Estimates for ideal, clean interfaces

Q: What does estimated r2SCAN+rVV10 give for Fd-3m YRh2(100) on Im-3m Na(100)?
A: The work of separation is 1.37 J/m².

Task: estimate the estimated r2SCAN+rVV10 result for I41/amd NbBO4(110) on I41/amd TiO2(101).
Answer: work of separation 0.56 J/m²

Q: What does estimated r2SCAN+rVV10 give for NaRhO2(0001) [R-3m] covered by Sn(110) [I4_1/amd] (remark: this method failed a lab check: work of separation)?
A: The work of separation is 0.91 J/m².

Q: What does estimated r2SCAN+rVV10 give for Pnma SrNbO3(100) on P63/mmc Ti2AlN(0001)?
A: The work of separation is 3.1 J/m².